| compound | space group | functional | m*$_{DOS}$ (electrons) [m_e] |
|---|---|---|---|
| Ge$_{3}$Mo$_{2}$O$_{8}$(OH)$_{2}$ | C2/c, #15 | ML-DFT-r2SCAN | 5.7 |
| Cs2KGaAs2 | Ibam | ML-r²SCAN+rVV10 | 0.220 |
| BiCrAtO6 | Cmc21 | ML-r²SCAN+U | 2.9 |
| Na$_{4}$Ta$_{5}$AlO$_{16}$ | P4bm, #100 | ML-DFT-r2SCAN | 1.18 |
| Rb2Ca3B18H5F18 | Cm | ML-DFT-r2SCAN | 0.95 |
| Ba$_{2}$YbSbO$_{6}$ | Fm$\bar{3}$m, #225 | ML-DFT-r2SCAN | 11.9 |
| MgFe3F8 | Pm-3m | ML-r²SCAN+U | 3.2 |
| Ni$_{6}$H$_{22}$CuP$_{4}$O$_{8}$ | P$\bar{1}$, #2 | ML-r²SCAN+rVV10 | 9.3 |
| Ge$_{2}$NbO$_{6}$ | I4/mmm, #139 | ML-r²SCAN+U | 2.54 |
| CuIn$_{5}$S$_{8}$ | C2, #5 | ML-DFT-r2SCAN | 0.168 |
| C16H17PO5 | P-1 | ML-r²SCAN+rVV10 | 7.6 |
| Na$_{2}$PaNpO$_{6}$ | P4/mmm, #123 | ML-DFT-r2SCAN | 9.3 |
| SrMg$_{3}$GeN$_{4}$ | I4$_{1}$/a, #88 | ML-DFT-r2SCAN | 0.29 |
| K$_{3}$Cd$_{2}$Cl$_{7}$ | I4/mmm, #139 | ML-r²SCAN+rVV10 | 0.53 |
| ordered Cs$_{2}$Te$_{0.5}$S$_{0.5}$ | P4/mmm, #123 | ML-r²SCAN+rVV10 | 0.38 |
| Ba$_{2}$CaPbSe$_{4}$ | P2/m, #10 | ML-r²SCAN+rVV10 | 0.70 |
| N$_{16}$H$_{12}$ | P2$_{1}$/c, #14 | ML-r²SCAN+rVV10 | 5.1 |
| MnHfI$_{6}$ | P$\bar{3}$1m, #162 | ML-r²SCAN+U+rVV10 | 3.4 |
| In$_{2}$TiF$_{11}$ | Ibam, #72 | ML-DFT-r2SCAN | 15.4 |
| ordered Mg$_{0.5}$Cd$_{0.5}$S | I4/m, #87 | ML-DFT-r2SCAN | 0.28 |
| BaNa$_{2}$SnF$_{8}$ | P2/m, #10 | ML-DFT-r2SCAN | 0.72 |
| Tl$_{3}$IBr$_{2}$ | Immm, #71 | ML-r²SCAN+rVV10 | 0.57 |
| N17H20O3 | P-1 | ML-r²SCAN+rVV10 | 11.4 |
| Cs$_{2}$K$_{2}$CdSb$_{2}$ | R$\bar{3}$m, #166 | ML-r²SCAN+rVV10 | 0.263 |